Estimates, from a fitted model

# ML-estimated volume per atom [Å³]; ML-estimated maximum zone-centre phonon frequency [THz]; ML-estimated ΔH_f [eV atom⁻¹]
Ge₀.₀₁Co₀.₉₉NiSn, 13.69, 7.9, -0.16
KCe₂Sm₂CrO₉, 14.33, 21, -3.4
Nd₀.₁₆La₁.₈₄Zr₂O₇, 14.24, 22, -3.9
H₈Se₂Br₂O₅, 13.08, 77, -0.69
NaY₀.₉La₀.₁S₂, 22.8, 8.4, -2.1
AgC₆F₆H₁₅N₃Sb, 10.15, 92, -0.60
Nd2AgO3F, 15.63, 17, -3.1
ZnAg₄Te₄N₂O₈F₁₂, 14.67, 30, -1.3
CeInS3, 23.0, 9.8, -1.6
LuFeSi₂O₇, 11.34, 32, -3.0
ZrCs₆O₃F₄, 24.8, 15, -2.7
GdSiRh₂C, 14.84, 20, -0.8
H₅C₅I₃O₂, 16.46, 96, -0.18
LiSeClO₃, 16.85, 27, -1.1
KHo₀.₃₅Sb₁.₆₅O₄, 17.53, 23, -2.0
ZnTa₁₃O₃₃, 12.76, 29, -3.0
Ba₄Mg₆AgAs₇, 26.5, 8.9, -1.0
V₄CoH₄Al₄N₂O₁₀, 9.49, 49, -2.2
SrGd₆Y₆Si₃H₂O₂₆, 13.04, 35, -3.6
Mn₂CrBi₂O₉, 12.54, 25, -1.7
Li₀.₅₇Na₀.₄₃NiO₂ (R3̄m), 9.62, 19, -1.5
TbTeSb₃, 28.7, 5.1, -0.73
CsMoOPO₄Ag, 15.89, 32, -2.0
LaGaCo₂O₅, 11.64, 21, -2.2